{"formula": "β-Al0.25In0.25Ga1.5O3/β-In0.25Ga1.75O3 heterojunction, pseudomorphic on β-Al0.75In0.5Ga0.75O3(−201)", "xc": "an ML model of a dielectric-dependent hybrid+SOC", "remark": "this method failed a lab check", "conduction band offset (β-In0.25Ga1.75O3 relative to β-Al0.25In0.25Ga1.5O3) [eV]": -0.14}
{"formula": "BaSn0.5Ge0.5O3/LaScO3 heterojunction, pseudomorphic on LSAT(001)", "xc": "an ML model of a dielectric-dependent hybrid+SOC", "remark": "this method failed a lab check", "conduction band offset (LaScO3 relative to BaSn0.5Ge0.5O3) [eV]": 3.95}